Estimates, from a fitted model

Columns: ML-estimated elastic constant C13 [GPa]; ML-estimated average volume per atom [Å^3]; ML-estimated highest phonon frequency [cm⁻¹]; ML-estimated Debye temperature [K]; ML-estimated bulk modulus [GPa]
Yb2Zr = 25.4 32 150 155 32.0
Re0.25Al0.75B2 = 94 8.6 1000 776 216
Ir3Sn = 204 15.3 210 254 276
Hg2Te3 = 22.2 32 160 128 30.9
HfAs2 (hafnium diarsenide) = 64 18.5 250 347 129
Mg0.24Ni0.76CO3 = 79 9.3 1500 614 126
CaMnC2S6 = 25.4 20 1000 282 36.7
CsTmO2 = 38.0 18.0 480 301 87
V2.9Nb0.1Ge = 133 13.8 290 466 170
BHgN3Sr2 = 46.6 17.3 1700 257 68
NiSb2Rh6O15 = 154 10.9 710 437 208
Mn0.92Cd0.08O = 109 11.4 430 476 144
MgS2 = 33.3 18.7 480 452 68
LuPb2Si2 = 47.2 23 330 194 68
GdIr2B2C = 170 12.5 1100 349 226
CdBr = 16.0 29 180 138 21.2
Mn5Ni3 = 77 12.9 290 398 99
ZnCS3 = 17.2 19.5 1200 267 29.1
TlYS2 = 30.9 26 270 228 48.5
AlSe (aluminum monoselenide) = 10.6 24 440 243 30.1
Mn2F11 = 12.0 12.8 770 253 14.1
CsO3 (cesium ozonide) = 7.1 21 1200 152 15.9